Compound; Symmetry; System; Method; Remark; Result
yttrium oxyfluoride (0001) surface; R-3m, No. 166; from the bulk band edges; ML-HSE; -; ionization potential 7.57 eV
Cu(111) on ReB2(10−10) (rhenium diboride structure); -; -; ML-r2SCAN+rVV10; this method failed a lab check; interfacial work of separation 3.90 J/m2
GaInTe2 (001) surface; C2/c, No. 15; -; ML-r2SCAN+rVV10; -; ionization potential 4.92 eV
MgSiBi2; I-42d, No. 122; -; ML-r2SCAN and r2SCAN+rVV10; -; ion-clamped dielectric constant 15.6